Values estimated by a neural network for known or invented materials (not first-principles results):

Calculations on a (221)-oriented surface of SrGa4In2 (P42/mnm) with ML-r2SCAN yield a surface energy of 0.57 J/m². Calculations on a (30-31)-oriented surface of Dy2TcMo3Pt4 (P6/mmm) with ML-r2SCAN yield a surface energy of 2.06 J/m².